Ti3La7 in P63mc
functional: ML-r2SCAN meta-GGA
predicted bandgap energy: 0.00 eV

Au9Pt3CuZn9Sc12 in P21/c
functional: ML-r2SCAN meta-GGA
predicted bandgap energy: 0.00 eV

AlV8Nb3 in P3m1
functional: ML-r2SCAN meta-GGA
predicted bandgap energy: 0.00 eV

Au3Rb3Cl8 in C2/c
functional: ML-r2SCAN+rVV10
predicted bandgap energy: 0.59 eV

IrSrBa4 in C2/c
functional: ML-r2SCAN meta-GGA
predicted bandgap energy: 0.00 eV

In4KSb12 in P2/m
functional: ML-r2SCAN meta-GGA
predicted bandgap energy: 0.00 eV

Ag6Sr3Se2S4 in I41/amd
functional: ML-r2SCAN+rVV10
predicted bandgap energy: 1.08 eV

Ga6MnGe6 in P6/mmm
functional: ML-r2SCAN meta-GGA
predicted bandgap energy: 0.00 eV

Sc2Zn6Si3Ni9Pt14 in Pmma
functional: ML-r2SCAN meta-GGA
predicted bandgap energy: 0.00 eV

nickel arsenide (NiAs) in P63/mmc
functional: ML-r2SCAN+rVV10
predicted bandgap energy: 0.00 eV

SnAsTe3 in R-3
functional: ML-r2SCAN+rVV10
predicted bandgap energy: 0.04 eV

K6Zn(NO4)4·2H2O in P-1
functional: ML-r2SCAN meta-GGA
predicted bandgap energy: 3.64 eV